A fitted model's guesses (not simulated directly).

Ga2Ge2AsTe in P-3m1, Te vacancy / ML-r2SCAN with HSE06 band edges (remark: further charges may be stable) / acceptor ionization energy (0/-1) 0.40 eV
Mn$_2$TeO$_6$ in Cmce / ML-r2SCAN meta-GGA / electron effective mass m* 1.46 m_0
Na2Sr3Sc2MnTe8S9 in P3m1 / ML-HSE06 hybrid DFT / estimated bandgap 0.30 eV
amorphous Si75Cu25 oxynitride with 55% N / ML-r2SCAN+rVV10 (remark: a learned potential made the glass) / material density 3.25 g/cm^3